Surrogate-model predictions

monoclinic CuAl(11$\bar{2}$)/rhombohedral LiPb(11$\bar{2}$0) junction by surrogate r2SCAN+rVV10 => W$_{sep}$ 1.51 J/m^2
cubic YNi$_2$(100)/orthorhombic V$_2$C(110) junction by surrogate r2SCAN+rVV10 => W$_{sep}$ 3.78 J/m^2
I4/mmm NbGa3(001) on Pm-3m TiRu(100) by surrogate r2SCAN+rVV10 => W$_{sep}$ 4.04 J/m^2
Pm-3m NdB6(111) on P-62m TaN(10-10) by surrogate r2SCAN+rVV10 => W$_{sep}$ 3.39 J/m^2